Machine-learning estimates

Calculations on C and O on each other's sites in orthorhombic Mn5OC4 [Immm] (charge: 0) with ML-DFT-r2SCAN yield an energy to exchange two nearby atoms of 0.2 eV.